Wherever a method is named below, the value is a machine-learned estimate of what it would give, not a calculation or measurement. Some random noise has been added.

Density functional theory with ML-HSE06 puts the pair binding energy (positive = bound) for neutral defects for the H_Ge-Li_Ge associate in zinc-blende Si0.5Ge0.5 (F-43m, No. 216, an ordered alloy) at 1.75 eV.
Next is Cr(110) on orthorhombic perovskite-type YAlO<sub>3</sub>(001) with Cl at 9.0 atoms per nm² where the two meet (remark: not checked against measurements), where ML-r2SCAN puts the relaxed work of separation (cost per unit area of detaching the film, with the impurity on the more favourable face) at about 0.1 J m-2.
Within the ML-r2SCAN approximation, the interface segregation energy for one P atom in place of a host Si atom at the interface of SiGe(110) with an overlayer of NbC (remark: an idealized interface) takes the value about -1.8 eV.
According to ML-HSE06, the full dissociation energy (cost of separating the cluster into a vacancy and individual dopants, all neutral) for a cluster of three Te and one Sn substituted next to a vacancy in diamond-cubic Ge (Fd-3m) equals about 7.2 eV.
For a single Cu interstitial at the interface that Si(111) forms with Hf<sub>5</sub>Si<sub>3</sub> (Mn5Si3 type) (remark: an idealized interface), we find the ML-r2SCAN segregation energy (negative when the best interface site is more stable than a site inside the semiconductor) to be -1.25 eV.
For zinc at the silicon position neighboring palladium at the germanium position in zinc-blende Si0.5Ge0.5 (F-43m, an ordered alloy), the pair binding energy (> 0 is attractive) for neutral defects at the ML-HSE06 level of theory is 0.3 eV.
At the ML-r2SCAN level, the segregation energy (minimum dopant energy over interface sites minus its energy within the semiconductor) for the VRh<sub>3</sub>/SiGe(001) heterointerface hosting B at an interstitial site (remark: an idealized interface) is -3.0 eV.
With ML-HSE06, the binding energy Eb for neutral defects (energy cost of separating the pair) for a complex of Sb replacing S and Ag at an interstitial site in molybdenite (MoS2) (P63/mmc) is about 0.6 eV.
If you need the stepwise interstitial binding energy for one Cr atom in an interstitial position held at a vacancy decorated with two B on adjacent substitutional sites in α-Ge (remark: all defects neutral), ML-HSE06 gives 4.0 eV.
We report the ML-HSE06 E_bind for neutral pair from neutral constituents (energy released on pairing) for Zr on Ge's site next to interstitial C in zinc-blende SiGe (F-43m, an ordered alloy) as 2.7 eV.
Entry for interstitial Pd next to interstitial Ta in alpha-SnO (P4/nmm): ML-HSE06 binding energy (positive if they attract) (between neutral defects) = 1.01 eV.
With ML-HSE06, the binding energy of the complex for neutral defects (positive means attraction) for a vacancy of Ge next to Ta on Ge's site in rutile GeO2 (P42/mnm) is 3.17 eV.
